A fitted model's guesses for real and hypothetical materials (not simulated directly):

According to ML-r²SCAN, RhTi2Te4 [C2/m] has a Poisson coefficient of 0.253.
According to ML-r2SCAN+rVV10, C<sub>14</sub>H<sub>18</sub>NiN<sub>12</sub>O<sub>8</sub> [#2] has a single-crystal elastic constant C13 of 16 GPa.
At the ML-r2SCAN+rVV10 level, monoclinic Ce₄PdTeS₂ [No. 10] shows a mean interband ε″ (800–2500 nm) of 24.1.
At the ML-r²SCAN level, Cr<sub>2</sub>SiB<sub>2</sub>Mo<sub>2</sub> [#51] (remark: probably metallic, and in good metals electrons carry most of the heat) shows a minimal lattice thermal conductivity (k<sub>min</sub>) of 1.99 W/(m K).